All results below come from a machine-learned surrogate that estimates what the named method would give; none is a calculation or measurement. Some random noise has been added.

In ML-predicted HSE06, the association energy (isolated defects minus complex) for neutral pair from neutral constituents associated with the copper-calcium pair (Cu_i–Ca_Ga) in GaSb is 1.5 eV.
Modelling a complex of a La-for-Hf substitution and a Se-for-O substitution in o-hafnia (Pca21) with ML-predicted HSE06, one finds that the Eb (isolated defects minus complex) for neutral defects is about 0.8 eV.
Going by ML-predicted HSE06, the binding energy (positive if they attract) (between neutral defects) for a pair made of a Co interstitial and Si substituting for O in tetragonal GeO₂ should be 2.5 eV.
For the tantalum-vacancy pair (Ta_i–Va_N) in h-boron nitride, we find the ML-predicted HSE06 complex binding energy for neutral defects (positive if bound) to be 3.6 eV.
The entry for the Zn_i–Zn_Zr pair in zircon (ZrSiO4) records the ML-predicted HSE06 association energy for neutral pair from neutral constituents (energy released on pairing) as 6.43 eV.
For Pt on In's site next to interstitial Pd in zinc-blende InP (F-43m), the binding energy (neutral defects, energy released on pairing) expected from ML-predicted HSE06 is 0.25 eV.
The ML-predicted HSE06 pairing energy (> 0 is attractive) for neutral defects for Na on La's site next to interstitial Pd in hexagonal La2O3 (P-3m1) is about 4.9 eV.
Here the pairing energy for neutral defects (> 0 is attractive) for a pair made of substitutional titanium and substitutional aluminum in diamond (carbon) is given by ML-predicted HSE06 as 2.00 eV.
For the pair binding energy (energy cost of separating the pair) for neutral defects for Na on Cu's site next to Na on Cu's site in Cu2O (Pn-3m), the ML-predicted HSE06 value is about 1.1 eV.
ML-predicted HSE06 puts the binding energy Eb for neutral pair from neutral constituents (positive = bound) for a defect pair of a vacancy on the As sublattice and the Mn interstitial in B3 aluminum arsenide at 2.2 eV.
In the case of the Sn–F complex (Sn<sub>Al</sub>–F<sub>O</sub>) in alpha-Al<sub>2</sub>O<sub>3</sub> (R-3c, #167), the binding energy E<sub>b</sub> (neutral defects, energy released on pairing) from ML-predicted HSE06 is 0.43 eV.
